| Formula | Symmetry | Case | Method | Remark | Result |
|---|---|---|---|---|---|
| amorphous Hf89Lu11 oxide | - | - | ML-r2SCAN+rVV10 | a learned potential made the glass | mass density ρm 9.50 g/cm^3 |
| K2Au2SnS4 | P-1 | K vacancy | ML-HSE06 | further charges may be stable | trap level Et − Ev (−/0) 0.33 eV |
| single-layer GeS on an Au (111) electrode | - | - | ML-r2SCAN+rVV10 with HSE06 band edges | this method failed a lab check | n-type Schottky barrier height 1.27 eV |
| amorphous SiO₂/HfO₂ stack with an oxide layer whose cations are 75% strontium and 25% dysprosium | - | - | ML-r2SCAN | a learned potential made the glass; this method failed a lab check; the HfO2 is largely crystalline | ΔVt -1.004 V |